Rough figures, taken from calculations and perturbed at random

crystal, symmetry, case, functional, remark, result
wurtzite zinc(II) oxide, -, pair made of lithium replacing zinc and sodium replacing zinc, approximate HSE06, -, transition level above valence band (-1/-2) 0.96 eV
monoclinic zirconium dioxide, P21/c, pair made of calcium replacing zirconium and gallium replacing zirconium, approximate HSE06, the host may rearrange around Ca_Zr–Ga_Zr(0); the host may rearrange around Ca_Zr–Ga_Zr(-1), transition level above valence band (0/-1) 0.37 eV
monoclinic HfO2, P21/c, Sc on Hf's site next to a vacancy of O, approximate HSE06, -, transition level above valence band (0/-1) 4.73 eV
monoclinic ordered Hf0.5Zr0.5O2, Pc, "pair made of aluminum replacing hafnium and a missing oxygen atom, ordered mixed crystal", approximate HSE06, -, transition level above valence band (0/-1) 4.25 eV
4H-SiC, P63mc, P on C's site next to a vacancy of Si, approximate HSE06, P_C–v_Si(0) can rearrange into a lower defect; P_C–v_Si(-1) can rearrange into a lower defect; P_C–v_Si can rearrange into a lower defect, transition level above valence band (0/-1) 0.92 eV
theta-aluminum oxide, -, nitrogen replacing oxygen, approximate HSE06, -, transition level above valence band (+2/+1) 0.06 eV
alpha-quartz silicon dioxide, -, pair made of arsenic replacing silicon and fluorine replacing oxygen, approximate HSE06, -, transition level above valence band (+2/0) 1.61 eV
hafnon (hafnium orthosilicate), -, boron replacing silicon, approximate HSE06, -, transition level above valence band (+1/0) 0.75 eV